SrY2S4's ML-estimated thermal conductivity is 0.0312 W/(cm K).
Worth remembering: CdClF has an ML-estimated elastic constant C11 of 90 GPa.
One useful number: Fm-3m EuBr2 has an ML-estimated fusion temperature of 1000 K.
The ML-estimated Debye temperature Θ_D of Nd5CdSi2 is roughly 235 K.
Students should remember that K2.9Ag0.1SbSe4 has an ML-estimated energy gap of 2.3 eV.
Short answer: ML-estimated band gap of Cu0.646Ag0.034Ga0.64Ge0.35S2 is 2.26 eV.
RT ML-estimated band gap of LiCuIO4: 2.3 eV
PbHg3 has a room-temperature ML-estimated formation enthalpy of -0.06 eV/atom.
As a reference point, Na3Ho3MgHg3Te10 has an ML-estimated high-frequency dielectric constant of 8.
Properties of Cmcm InTe3
ML-estimated bandgap: 0.60 electron-volts
ML-estimated bulk modulus of CrNiH2O5 is 77 GPa at RT.
The room-temperature ML-estimated bulk modulus K in K2Ga12Se19 is 36.5 gigapascals.